Neural-network predictions for known or invented materials.

Compound, Symmetry, System, Method, Remark, Result
NiTb4SbSe6, "P3m1, trigonal", -, ML-DFT (r2SCAN), 4f levels left out, estimated energy band gap 0.0 eV
NaNdO2, R-3m, -, ML-DFT (r2SCAN), -, ε(0) 17
Pt6PdCr, "P4/mmm, tetragonal", -, ML-DFT (r2SCAN), -, estimated energy band gap 0.0 eV
IrZn on amorphous HfO2 with 7 O/nm² between them, -, -, ML-DFT (r2SCAN), a learned potential made the glass, ideal work of separation with unrelaxed surfaces 3.0 J m-2
F-43m InP(110) on P63/mmc CrSb(10-11), -, -, ML-r2SCAN+rVV10, this method failed a lab check, W_sep 1.7 J m-2
thallium calcium chloride, "Cmcm, orthorhombic", (010) surface, ML-r2SCAN+rVV10, -, surface formation energy 0.3 J m-2
potassium hexafluorostannate(IV), "P-31m, trigonal", -, "ML-r2SCAN+rVV10, averaged at 300 K", -, ⟨mh*⟩ 19 mₑ
Sn3Sr3BAs3P4, "I212121, orthorhombic", V_As, ML-hybrid DFT (HSE06), further charges may be stable, (0/-) defect level above the top of the valence band 0.7 eV
LaGa2 on ZnSe(001), -, -, ML-DFT (r2SCAN), -, specific interface energy γi -0.8 J m-2
Se0.5Ge0.31S0.19 glass, -, -, ML-r2SCAN+D3, a learned potential made the glass, form. energy -0.2 eV/atom
AsSe2, "C2/m, monoclinic", (20-1) surface, ML-r2SCAN+rVV10, -, ionization potential (IP) 5.2 eV
WGa2N4, "Cc, monoclinic", B_Ga, "an ML model of the study of a defect (r2SCAN, against HSE06's band edges, with one trapped carrier's self-interaction removed)", further charges may be stable, defect formation energy at mid-gap under the most favorable growth conditions 1.3 eV
amorphous As84Sc16 oxynitride with 5% N, -, -, ML-DFT (r2SCAN), a learned potential made the glass, form. energy -2.0 eV/atom
"tetragonal AgInS2(101) deposited on rhombohedral Al2O3(0001), fit 2", -, -, ML-r2SCAN+rVV10, this method failed a lab check, W_sep 0.9 J m-2
SiHfZrOx glass (Si:Hf:Zr = 52:41:7), -, -, ML-r2SCAN with HSE06's shift, a learned potential made the glass; this method failed a lab check, estimated Tauc gap energy ET 5.9 eV
GaNa3SiO5, "Pna21, orthorhombic", -, ML-hybrid DFT (HSE06), -, estimated energy band gap 5.1 eV
Dy2O2CN2, "P-3m1, trigonal", -, ML-hybrid DFT (HSE06), 4f levels left out, estimated energy band gap 5.3 eV
"β-(AlxGa1−x)2O3 (x = 0.125)/β-Ga2O3 interface, strained to β-Al1.5Y0.25Ga0.25O3 (010)", -, -, an ML model of a dielectric-dependent hybrid + spin-orbit coupling, this method failed a lab check, barrier height for holes going from β-Al0.25Ga1.75O3 to β-Ga2O3 0.0 eV
Fe3Al3B, "Cmcm, orthorhombic", -, ML-DFT (r2SCAN), -, mean linear CTE at 300 K 11 ×10⁻⁶ K⁻¹
CuHf2Ra3Te2O14, "Pc, monoclinic", (110) surface, ML-DFT (r2SCAN), -, ionization potential (IP) 4.6 eV
V6Al2Mg19O28, "R3, rhombohedral", "Vac_Mg^{0}, Mg-rich", ML-DFT (r2SCAN), -, E_f 1.7 eV
Mg3TeMo2O12, "Pnma, orthorhombic", -, ML-DFT (r2SCAN), -, formation energy per atom -2.2 eV/atom
Ca3B7C13, Pmm2, -, ML-DFT (r2SCAN), -, formation energy per atom -0.3 eV/atom
Ni15GaZn9Mn, "I41md, tetragonal", -, ML-DFT (r2SCAN), -, mean linear CTE at 300 K 13 ×10⁻⁶ K⁻¹